A fitted model's guesses for known or invented materials (not calculations)

ML-r2SCAN predicts that AlCrS3(201) surface (space group Pnma) (from the bulk band edges) has a valence band maximum below the vacuum level of 6.53 eV.
ML-HSE06 gives MoO6Sr3(11-1) surface (space group P1) (from the bulk band edges) a valence band maximum below the vacuum level of 5.81 eV.
ML-HSE06 gives CoO4Sb2(10-10) surface (space group P-62m) (from the bulk band edges) a valence band maximum below the vacuum level of 6.10 eV.
ML-r²SCAN+rVV10 gives Rb2Te(210) surface (space group Fm-3m) (from the bulk band edges) a valence band maximum below the vacuum level of 3.72 eV.
ML-r²SCAN+rVV10 gives KScSe2(0001) surface (space group R-3m) (from the bulk band edges) a valence band maximum below the vacuum level of 1.72 eV.
ML-HSE06 gives B2PSb(110) surface (space group I-42d) (from the bulk band edges) a valence band maximum below the vacuum level of 5.19 eV.
ML-r²SCAN+rVV10 predicts that Bi2Se4Sr(130) surface (space group Cmcm) (from the bulk band edges) has a valence band maximum below the vacuum level of 4.82 eV.
ML-r2SCAN predicts that AgF6SrTl(001) surface (space group P4_2nm) (from the bulk band edges) has a valence band maximum below the vacuum level of 6.46 eV.
ML-r2SCAN predicts that CEr2N2O2(0001) surface (space group P6_3/mmc) (from the bulk band edges) (remark: 4f levels left out) has a valence band maximum below the vacuum level of 6.24 eV.
ML-HSE06 gives BaO6Se2Zn(001) surface (space group P2_1/c) (from the bulk band edges) a valence band maximum below the vacuum level of 6.96 eV.
ML-r2SCAN predicts that O5Sr2Zn3(160) surface (space group Amm2) (from the bulk band edges) has a valence band maximum below the vacuum level of 4.54 eV.
ML-r2SCAN gives Cu3O5Sn(012) surface (space group P2_1) (from the bulk band edges) a valence band maximum below the vacuum level of 5.80 eV.
ML-r2SCAN gives the (100) surface of La7BiAuTa7O32 (space group P1) (from the bulk band edges) a valence band maximum below the vacuum level of 6.15 eV.
ML-r²SCAN+U predicts that the (01-1) surface of BaNi2(PO4)2 (space group P-1) (from the bulk band edges) has a valence band maximum below the vacuum level of 6.81 eV.
ML-r2SCAN predicts that F4O5Pb3Ti2(100) surface (space group I4/mmm) (from the bulk band edges) has a valence band maximum below the vacuum level of 5.74 eV.
ML-r²SCAN+rVV10 predicts that AsCl3(110) surface (space group C2/m) (from the bulk band edges) has a valence band maximum below the vacuum level of 7.33 eV.
ML-HSE06 predicts that OS2Sc2(010) surface (space group P1) (from the bulk band edges) has a valence band maximum below the vacuum level of 6.23 eV.
ML-HSE06 predicts that the (100) surface of Ca2ScTaO6 (space group P21/m) (from the bulk band edges) has a valence band maximum below the vacuum level of 6.93 eV.
ML-HSE06 gives OSSr(112) surface (space group I4/mmm) (from the bulk band edges) a valence band maximum below the vacuum level of 4.49 eV.
ML-r2SCAN predicts that Ag2CaO6Ti2(0001) surface (space group R-3) (from the bulk band edges) has a valence band maximum below the vacuum level of 4.72 eV.
ML-HSE06 gives Cu3H2In9N4Te6(-121) surface (space group P-1) (from the bulk band edges) a valence band maximum below the vacuum level of 5.05 eV.
ML-HSE06 predicts that HgIn4P4S(001) surface (space group I-4) (from the bulk band edges) has a valence band maximum below the vacuum level of 5.40 eV.
ML-HSE06 predicts that Al3N4Y(010) surface (space group P2/c) (from the bulk band edges) has a valence band maximum below the vacuum level of 4.26 eV.
ML-r2SCAN predicts that As2Zn(111) surface (space group P4_12_12) (from the bulk band edges) has a valence band maximum below the vacuum level of 5.28 eV.
ML-r²SCAN+rVV10 predicts that CaNa2PuSe4(14-1) surface (space group P2/m) (from the bulk band edges) has a valence band maximum below the vacuum level of 5.05 eV.
ML-r2SCAN gives the (011) surface of RaGa2GeS6 (space group P1) (from the bulk band edges) a valence band maximum below the vacuum level of 6.16 eV.
ML-r²SCAN+rVV10 gives Al2S2Se2Sr(011) surface (space group Cccm) (from the bulk band edges) a valence band maximum below the vacuum level of 6.59 eV.
ML-HSE06 gives BaO6Sr5(111) surface (space group Fmmm) (from the bulk band edges) a valence band maximum below the vacuum level of 4.09 eV.
ML-HSE06 gives As6Ca5Sn2(111) surface (space group P2/m) (from the bulk band edges) a valence band maximum below the vacuum level of 3.82 eV.
ML-HSE06 gives Ba2MnO4(101) surface (space group I4/mmm) (from the bulk band edges) a valence band maximum below the vacuum level of 4.33 eV.
ML-r2SCAN gives the (130) surface of BaPdHfSe3 (space group Cmcm) (from the bulk band edges) a valence band maximum below the vacuum level of 3.67 eV.
ML-r²SCAN+U predicts that B3GdNiO7(221) surface (space group Cmme) (from the bulk band edges) has a valence band maximum below the vacuum level of 7.15 eV.